compound; symmetry; theory; Drude plasma energy ħΩ_p [eV]
Zn3Hf5; No. 123; ML-r2SCAN; 3.30